1. Nd3CuSnS7 (P63): ML-r²SCAN largest effective e_31 of a substrate-clamped film 1.42 C/m²
2. Bi3GaO6 (#4): ML-r²SCAN largest effective e_31 of a substrate-clamped film 1.09 C/m²
3. Sr3Pb2O7 (#36): ML-r²SCAN largest effective e_31 of a substrate-clamped film 0.37 C/m²
4. CuTiON (#26): ML-r²SCAN largest effective e_31 of a substrate-clamped film 1.34 C/m²
5. PdFeLaAl (#216): ML-r²SCAN largest effective e_31 of a substrate-clamped film 0.69 C/m²
6. NaTmP2O7 (#4): ML-r²SCAN largest effective e_31 of a substrate-clamped film 0.39 C/m²
7. PbIr(FeO3)2 (Pmn21): ML-r2SCAN and HSE06 largest effective e_31 of a substrate-clamped film 1.45 C/m²
8. BiIrO (#198): ML-r²SCAN largest effective e_31 of a substrate-clamped film 0.39 C/m²
9. Gd4Hf3O12 (#1): ML-r2SCAN and HSE06 largest effective e_31 of a substrate-clamped film 0.73 C/m²
10. RaBe2Si2O7 (#31): ML-r²SCAN largest effective e_31 of a substrate-clamped film 0.338 C/m²
11. YInTe3 (#36): ML-r2SCAN+rVV10 and r2SCAN largest effective e_31 of a substrate-clamped film 0.176 C/m²
12. BaGa2O4 (#9): ML-r²SCAN largest effective e_31 of a substrate-clamped film 0.62 C/m²